Machine-learning estimates, not calculations

At the ML-predicted HSE06 level, the complex formed by a substitutional Cl impurity at the O site and a substitutional In impurity at the Zr site in m-zirconium oxide shows a pair binding energy (energy cost of separating the pair) for neutral pair from neutral constituents of 5.14 eV. At the estimated HSE06 level, the complex formed by a substitutional As impurity at the B site and a substitutional F impurity at the N site in hexagonal boron nitride (remark: shallow levels aren't counted) shows a transition level ε(+/0) measured from the VBM of 2.48 eV.